Machine-learning estimates, not calculations

When I4/mcm Mo5Si3(110)/Pbcm PbO(100) is calculated with ML-predicted r²SCAN+rVV10 (remark: this method failed a lab check: work of separation), the ideal work of separation is 0.91 J m⁻². We ran ML-predicted r²SCAN+rVV10 on P4/nmm BaZrN2(001)/Fd-3m C(110) and found that its ideal work of separation is 1.03 J m⁻². We ran ML-predicted r²SCAN+rVV10 on Ti(0001) in contact with TaSi2(10−11) (C40 type) (remark: this method has passed no lab check, and failed one on pairs that react) and found that its ideal work of separation is 4.3 J m⁻². When P63/mmc Cr2AlC(10-10)/Cmcm FeAl6(100) is calculated with ML-predicted r²SCAN+rVV10, the ideal work of separation is 2.14 J m⁻². We ran ML-predicted r²SCAN+rVV10 on P6222 NbSi2(10-10)/P63/mmc Re(0001) and found that its ideal work of separation is 4.36 J m⁻². When P6/mmm NbB2(10-11)/C2/m TaAs2(20-1) is calculated with ML-predicted r²SCAN+rVV10, the ideal work of separation is 1.89 J m⁻². When Sn(100) in contact with Ta-terminated Ta2N(10−11) (ε-Fe2N type) is calculated with ML-predicted r²SCAN+rVV10 (remark: this method has passed no lab check, and failed one on pairs that react), the ideal work of separation is 3.18 J m⁻². When C2/c Cu6Sn5(100) on Pm-3m Pd3Sn(100) is calculated with ML-predicted r²SCAN+rVV10, the ideal work of separation is 2.98 J m⁻². When Fm-3m K2Te(111)/Amm2 BaTiO3(010) is calculated with ML-predicted r²SCAN+rVV10, the ideal work of separation is 0.25 J m⁻². We ran ML-predicted r²SCAN+rVV10 on I4/mcm Ta5Si3(110)/R-3m PtCoO2(0001) and found that its ideal work of separation is 6.88 J m⁻². When Fm-3m Co2MnGe(111)/Pm-3m ScPt3(100) is calculated with ML-predicted r²SCAN+rVV10, the ideal work of separation is 4.51 J m⁻². When Pm-3m HfIr3(100) on P4/mmm MnIr(101) is calculated with ML-predicted r²SCAN+rVV10, the ideal work of separation is 5.28 J m⁻². When P63/mmc Mo2GaC(0001) on P-62m SrP(10-10) is calculated with ML-predicted r²SCAN+rVV10 (remark: this method failed a lab check: work of separation), the ideal work of separation is 2.96 J m⁻². We ran ML-predicted r²SCAN+rVV10 on Pm-3m Ti3InN(111) on Im-3m Cs(110) and found that its ideal work of separation is 0.9 J m⁻². When P6/mmm ScB2(10-11) on P63/mmc BaAgP(0001) is calculated with ML-predicted r²SCAN+rVV10 (remark: this method failed a lab check: work of separation), the ideal work of separation is 0.77 J m⁻². We ran ML-predicted r²SCAN+rVV10 on Ibam Ti6Ge5(110)/P42/nmc HfO2(100) (remark: this method failed a lab check: work of separation) and found that its ideal work of separation is 1.54 J m⁻². We ran ML-predicted r²SCAN+rVV10 on Pt(111) on YF3(001) (β-YF3 structure) (remark: this method failed a lab check: a work of adhesion's change between two substrates) and found that its ideal work of separation is 0.64 J m⁻². We ran ML-predicted r²SCAN+rVV10 on Fm-3m RbCl(100)/Fd-3m C(111) and found that its ideal work of separation is 0.25 J m⁻². We ran ML-predicted r²SCAN+rVV10 on Pm-3m NiAl(110) on I4/mmm TiGa3(101) and found that its ideal work of separation is 2.93 J m⁻². We ran ML-predicted r²SCAN+rVV10 on I4/mcm Zr2Ni(101)/I4/mmm SrGa4(103) and found that its ideal work of separation is 2.67 J m⁻². When Fm-3m Pt(110) on Fm-3m CaF2(111) is calculated with ML-predicted r²SCAN+rVV10 (remark: this method failed a lab check: work of separation), the ideal work of separation is 0.49 J m⁻². We ran ML-predicted r²SCAN+rVV10 on P6/mmm NbB2(0001) on P63mc ZnO(10-10) (remark: this method failed a lab check: work of separation) and found that its ideal work of separation is 3.16 J m⁻². When R-3c Ga2O3(10-11)/Cmcm SnSe(010) is calculated with ML-predicted r²SCAN+rVV10, the ideal work of separation is 0.59 J m⁻². We ran ML-predicted r²SCAN+rVV10 on Fm-3m PrH2(111) on Pnma MoGe2(101) and found that its ideal work of separation is 2.22 J m⁻².